Machine-learning estimates for known or invented materials (not simulated directly)

We ran ML-HSE on PdB2S4O16 (P-1) and found that its high-frequency dielectric constant ε_∞ is 2.5.